- Ga3InO6 (R-3): ML-DFT-r2SCAN Debye temp. (from avg. phonon frequency) 705 K